Surrogate-model predictions

Crystal	Symmetry	System	Theory	Binding energy (positive if they attract) (Mn_Hf(-2) + Nb_Hf(+1) → Mn_Hf–Nb_Hf(-1)) [eV]
monoclinic HfO2	P21/c	Mn_Hf-Nb_Hf complex	surrogate HSE06	0.71